Estimates, from a fitted model

ML-estimated bulk modulus B [GPa]
Mn₇Pt₂ | 117
InPrS₃ | 75
As₄Eu₃K | 39.3
Fe₃O₁₄P₃Zr | 104
CNi₂ (Pnnm, orthorhombic) | 214
Ag₂B₂CGd₂O₉ | 110
CaPtSc | 74
Pd4C | 176
Ba₃CdIrO₆ | 106
ORu₂Ti₄ (Fd3̄m, cubic) | 232
NaNdO₂ | 85
RbMg2CdF7 | 67
LaNbP₅ | 93
CaSe₃Ti | 55
Ir₅Pt (P4/mmm, tetragonal) | 333
Ba₃F₈Sr | 59